Values estimated by a neural network for possibly hypothetical materials.

ML-r2SCAN run on amorphous Si54Ge20Se26 (remark: a learned potential made the glass) finished: static relative permittivity ε_r = 13.5
ML-r2SCAN run on hexagonal WBi3Cr2Al12Hf6 in P-6m2, No. 187 finished: E_f = -0.23 eV per atom
ML-r2SCAN+rVV10 with HSE06 band edges run on Mg2HgO3 in Cc, La on Hg's site, in the growth that favours it most (remark: further charges may be stable) finished: defect formation enthalpy with the Fermi energy at midgap = 0.62 eV
ML-PBEsol run on tetragonal Pd3Fe7 in P4/nmm, No. 129 finished: elastic shear modulus = 68 GPa
ML-r2SCAN+rVV10 run on 1L ZrS3 on a Ru (10-10) electrode finished: unrelaxed W_sep = 4.43 J m⁻²
ML-r2SCAN+rVV10 run on a-Ni0.85Si0.15 (ρ = 3.318 g/cm³) (remark: a learned potential made the glass) finished: Young's modulus = 286 GPa
ML-RPBE run on orthorhombic AgCaAs2(4 1 1) in Pnma, No. 62 finished: C adsorption energy (RPBE) = 3.71 eV
ML-HSE06 run on non-crystalline AlScOxNy (Al:Sc = 90:10, O:N = 60:40) (remark: a learned potential made the glass) finished: estimated bandgap with tail states = 3.86 eV
ML-r2SCAN+rVV10 run on rhombohedral C12H30IN6AgSe6 in R-3, No. 148 finished: electron band mass = 1.78 m_0
an ML model of a dielectric-dependent hybrid + spin-orbit coupling run on BaTiO3/AgSb0.75Ta0.25O3 heterojunction on Sr0.5Pb0.5TiO3(001) (remark: this method failed a lab check) finished: conduction-band offset (AgTa0.25Sb0.75O3 minus BaTiO3) = -0.86 eV
ML-r2SCAN+rVV10 with HSE06 band edges run on rhombohedral Sr2NBr (10-14)/orthorhombic RuAs2 (001) finished: valence-band offset (Sr2NBr minus RuAs2) = -0.97 eV
ML-r2SCAN with HSE06's shift run on non-crystalline Ta0.61Nb0.24Si0.15O2.425 (remark: a learned potential made the glass; this method failed a lab check) finished: estimated Tauc-plot optical bandgap = 4.48 eV
ML-r2SCAN run on Ti2Nb4N3Cl4F2 in P63/mmc finished: E_f = -1.84 eV per atom
ML-r2SCAN run on In in Al at 650 K finished: segregation free energy at grain boundaries (ΔF_seg) = -0.50 eV
ML-r2SCAN+rVV10 run on tetragonal GaAl2Ca2ClO6 in P4/nmm, No. 129 finished: elastic shear modulus = 61 GPa
ML-r2SCAN+U run on monoclinic Bi2VMn7Ca3O18(1 0 -1) in P21/c, No. 14 finished: E_surf = 0.93 J m⁻²